ML estimates for materials that may not exist (not simulated directly):

| formula | symmetry | system | theory | remark | result |
|---|---|---|---|---|---|
| melt-quenched amorphous silver-germanium-tellurium-selenium (11 at.% Ag, 9 at.% Ge, 10 at.% Te and 70 at.% Se) | - | - | ML-r2SCAN with HSE06's shift | a learned potential made the glass; this method failed a lab check | predicted band gap energy by the Tauc method 0.92 eV |
| TaV2/Si(111) contact, with Sc segregated at the interface | - | - | ML-r2SCAN with HSE06 band edges | this method failed a lab check | n-SBH 0.32 eV |
| melt-quenched amorphous Ga13.1Hf12.7Al11.6O62.5 | - | - | ML-r2SCAN with HSE06's shift | a learned potential made the glass; this method failed a lab check | predicted band gap energy by the Tauc method 5.02 eV |
| Li2Cd3Cl8 | C2/m | (100) slab | ML-r2SCAN+rVV10 | - | E_vac − E_VBM 8.02 eV |
| xenotime-type LaPO4 | - | (103) slab | ML-DFT (r2SCAN) | - | E_vac − E_VBM 7.03 eV |
| Ba2GdSbO6 | P21/c | - | ML-DFT (r2SCAN) | without LO-TO splitting | highest optical phonon frequency at Γ 741 cm⁻¹ |
| MnLiAs | F-43m | (100) slab | ML-DFT (r2SCAN) | - | γ_surf 0.93 J/m² |
| Cu2GeSeS2 | Cc | Cu-on-S antisite defect | ML-r2SCAN+rVV10 with HSE06 band edges | further charges may be stable | trap level Et − Ev (0/+1) 0.44 eV |